1. cubic Ba2NiIrO6 (Fm-3m): ML-r2SCAN+U spin-orbit-corrected formation energy per atom -2.04 eV per atom
2. GeAsSe(001)/magnesium silicide (110): ML-r2SCAN+rVV10 with HSE06 band edges barrier height for electrons going from Mg2Si to GeAsSe 0.52 eV
3. trigonal ZnAg2 (P-3c1): ML-r²SCAN average phonon frequency ⟨ω⟩ 109 1/cm
4. calcium(111)/lithium metasilicate (100) interface: ML-r2SCAN+rVV10 (remark: this method failed a lab check) contact angle θ 95 °